Estimates, from a fitted model

Each compound, then its ML-estimated mean atomic volume [Å³]
GdSiAgGe2 | 19.33
Ce3HfBi5 | 29.3
F11InPRbSe | 16.06
CsNaZrC6O15 | 14.66
Eu0.91Ba0.09O | 17.48
BrCa2P | 27.1
PdNbS | 15.84
KReI4O2 | 32.7
Sn0.7Sb0.3 | 28.5
Y3V2Ni3B9O26 | 9.89
CsKSeP2O9 | 16.34
Ba3Mg2Si2N6 (C2/c) | 15.54
Tl2H2C4SeN2O2 | 15.18
DyTlCo4 | 15.08
BaH7Ge2PO8 (P2_1/c) | 11.36
Ca2Ni2OF6 | 12.06